Approximate values from a learned model for materials that may not exist

compound, theory, remark, ideal work of separation (W_sep) [J/m^2]
orthorhombic perovskite-structured LaInO3 (010) covered by W (110), ML-r2SCAN+rVV10, this method failed a lab check, 3.07
MnP-structured PtSi (011) covered by NiAl (110), ML-r2SCAN+rVV10, this method failed a lab check, 2.53
berlinite-structured AlPO4 (10−12) covered by La (001), ML-r2SCAN+rVV10, this method failed a lab check, 1.34
N-terminated ε-Fe2N-structured Ta2N (0001) covered by RuAl (110), ML-r2SCAN+rVV10, this method failed a lab check, 2.88
Ag(001) on Y2O3(110) (bixbyite structure), ML-r2SCAN+rVV10, this method failed a lab check, 0.91
MoSi-terminated W5Si3-structured Mo5Si3 (110) covered by CuPd (110), ML-r2SCAN+rVV10, this method failed a lab check, 4.04
K-terminated cubic perovskite-structured KMgF3 (001) covered by TiAl (101), ML-r2SCAN+rVV10, this method failed a lab check, 0.36
GeO2 (100) (rutile type) covered by Pd (111), ML-r2SCAN+rVV10, this method failed a lab check, 0.70
Ag(001) on LiF(110) (rock salt structure), ML-r2SCAN+rVV10, this method failed a lab check, 0.48
Sr(111) on LiTaO3(10−10) (lithium niobate structure), ML-r2SCAN+rVV10, this method failed a lab check, 1.33
rock salt-structured SrO (001) covered by La (111), ML-r2SCAN+rVV10, this method failed a lab check, 0.92
CuAu(101) on Nb2O5(100) (B-type pentoxide structure), ML-r2SCAN+rVV10, this method failed a lab check, 0.75
SiO2 (001) (α-cristobalite type) covered by CoAl (110), ML-r2SCAN+rVV10, this method failed a lab check, 1.96
Tl(0001) on Al2O3(11−20) (corundum structure), ML-r2SCAN+rVV10, this method failed a lab check, 0.48
Pt3Sn(111) on ZrSi(210) (FeB structure), ML-r2SCAN+rVV10, this method failed a lab check, 3.42
V-terminated A15-structured V3Si (001) covered by Fe (110), ML-r2SCAN+rVV10, this method failed a lab check, 4.41